These calculated values have been blurred a little, so none is exact

Within approximate HSE06, Si on the Hf sublattice adjacent to Ti occupying one Hf site in monoclinic HfO2 (P21/c) (remark: the host may rearrange around Si_Hf–Ti_Hf(+2)) is found to have a transition level above valence band (+2/+1) of 0.42 eV.